A fitted model's guesses for real and hypothetical materials (not first-principles results)

Calculations on the SrSnO₃–Sr₀.₅Pb₀.₅Hf₀.₅Ti₀.₅O₃ heterointerface, pseudomorphic on SrTiO₃(001) with an ML model of a dielectric-dependent hybrid+SOC (remark: this method failed a lab check) yield a ΔEv (SrSnO₃ relative to Sr₀.₅Pb₀.₅Hf₀.₅Ti₀.₅O₃) of -1.7 eV.
With ML-DFT (r2SCAN), we obtain for Sc₂V₄Ga₅BC₃ (C2/c, #15) a Drude plasma frequency of 2.5 eV.
With ML-r2SCAN+rVV10, we obtain for double-layer CuTe₂Cl (remark: this method failed a lab check) a separation work of 0.33 J/m².
Calculations on Si₂₄.₃W₅.₅Zn₂.₆O₆₇.₆ glass with ML-r2SCAN+rVV10 (remark: a learned potential made the glass) yield a modulus of elasticity of 53 GPa.
Calculations on Ti₂₅.₃Hf₈O₆₆.₇ glass with ML-r2SCAN with HSE06's shift (remark: a learned potential made the glass; this method failed a lab check) yield an estimated optical band gap Eg from the Tauc plot of 4.1 eV.
With ML-r2SCAN+rVV10 with HSE06 band edges, we obtain for Ru on the Mg site in AgMg₂InSe₄ (I-42m, #121) (in the growth that favours it most) (remark: further charges may be stable) a defect formation energy at mid-gap of 2.1 eV.
Calculations on the (11-21) surface of LaSi₂ (P6₂22, #180) with ML-DFT (r2SCAN) yield a surface energy γ of 0.8 J/m².
With ML-DFT (r2SCAN), we obtain for Hf₂FePdSn₂ (I-42d, #122) an electron effective mass m* of 1.2 m_0.
Calculations on Zn₄₀.₂Hf₆.₅O₅₃.₃ glass with ML-DFT (r2SCAN) (remark: a learned potential made the glass) yield a dielectric constant κ (static) of 14.
With ML-DFT (r2SCAN), we obtain for the (0 0 1) surface of NbFe₂Rh₃ (P-4m2, #115) an electron work function of 4.4 eV.
With ML-DFT (r2SCAN), we obtain for Na3Be2ZnP3 (Cmcm) a B0 of 51 GPa.
With ML-r2SCAN+rVV10, we obtain for amorphous N55Si45 at 2.315 g/cm³ (remark: a learned potential made the glass) a formation energy per atom of -0.9 eV/atom.
Calculations on SrGa12Sn3O22 (P1) with ML-DFT (r2SCAN) yield a ΔHf of -2.0 eV/atom.
Calculations on the (As_Bi + Bi_As) defect complex in BiAsS₃ (Pnma, #62) (charge: 0) with ML-DFT (r2SCAN) yield an energy cost of swapping two nearby atoms of 0.2 eV.
With ML-r2SCAN+rVV10, we obtain for NbBi₂Sb (F-43m, #216) a Drude plasma frequency of 2.6 eV.
With ML-r2SCAN+rVV10, we obtain for P6/mmm YB2(10-10) on Pm-3m RhAl3(100) (remark: this method failed a lab check) an interface separation energy of 4.0 J/m².
Calculations on Nb(110) on B2O3(01−11) (trigonal boria structure) with ML-r2SCAN+rVV10 (remark: this method failed a lab check) yield a work of interfacial separation per unit area of 0.9 J/m².
With ML-hybrid DFT (HSE06), we obtain for Sc3Al4BiO12 (C2/c) a high-frequency dielectric constant ε∞ of 4.0.
Calculations on Sr3In2HfO9 (C2) with ML-r2SCAN+U (remark: without LO-TO splitting) yield a top zone-centre optical mode of 801 cm^-1.
With ML-r2SCAN+rVV10, we obtain for trigonal HfS₂(0001) grown on tetragonal Pt₂Si(101) (remark: this method failed a lab check) an interface separation energy of 0.7 J/m².
With ML-DFT (r2SCAN), we obtain for the CuTe/InGaAs₂(110) metal-semiconductor junction a specific interface energy γi of 0.4 J/m².
With an ML model of a dielectric-dependent hybrid+SOC, we obtain for the LaLu₀.₂₅Al₀.₇₅O₃–Ag₀.₅K₀.₅NbO₃ heterointerface, pseudomorphic on SrGeO₃(001) (remark: this method failed a lab check) a ΔEc (K₀.₅Ag₀.₅NbO₃ relative to LaAl₀.₇₅Lu₀.₂₅O₃) of -3.2 eV.
Calculations on Ni on the Ga site in Ga₂TiO₅ (Pnma, #62) with ML-r2SCAN with HSE06 band edges (remark: further charges may be stable) yield an E(-1/0) - E_VBM of 2.0 eV.
Calculations on BaPO₃F (P2₁/c, #14) with ML-DFT (r2SCAN) yield a high-frequency dielectric constant ε∞ of 2.6.
With ML-HSE06+SOC, we obtain for the In₀.₈₁₂₅Ga₀.₁₈₇₅As₀.₆₈₇₅P₀.₃₁₂₅–AlSb₀.₄₃₇₅As₀.₅₆₂₅ heterointerface, pseudomorphic on In₀.₂₅Ga₀.₇₅As(001) (remark: this method failed a lab check) a ΔEc (AlAs₀.₅₆₂₅Sb₀.₄₃₇₅ relative to In₀.₈₁₂₅Ga₀.₁₈₇₅As₀.₆₈₇₅P₀.₃₁₂₅) of 0.7 eV.
With ML-r2SCAN with HSE06 band edges, we obtain for the NbIr₃/AlGaN₂(000-1) metal-semiconductor junction (remark: this method failed a lab check) an n-type barrier height of 2.1 eV.
Calculations on Sc2IF5 (Cmmm) with ML-DD-RSH-CAM with spin-orbit coupling yield an estimated bandgap energy of 5.6 eV.
Calculations on Mg₉Mn₂SnPt₁₂ (C2, #5) with ML-DFT (r2SCAN) yield an estimated bandgap energy of 0.0 eV.
Calculations on a-Nb₀.₆Ti₀.₄O₁.₄N₀.₆ deposited on 4H-SiC with ML-r2SCAN with hybrid band edges (remark: a learned potential made the glass; this method failed a lab check) yield a ΔEc (Nb₀.₆Ti₀.₄O₁.₄N₀.₆ relative to 4H-SiC) of -0.8 eV.
Calculations on C on the N site in YMoN₃ (Cc, #9) (in the growth that favours it most) with ML-r2SCAN with HSE06 band edges (remark: further charges may be stable) yield a defect formation energy at mid-gap of 2.3 eV.
With ML-r2SCAN+rVV10, we obtain for B–Si–O–N glass (19 at.% B, 18.2 at.% Si, 58.4 at.% O and 4.4 at.% N) (remark: a learned potential made the glass) a formation energy per atom of -2.6 eV/atom.
Calculations on a neutral Al vacancy in Lu2PdAl (Fm-3m) (Al-rich) with ML-DFT (r2SCAN) yield a formation energy of 1.4 eV.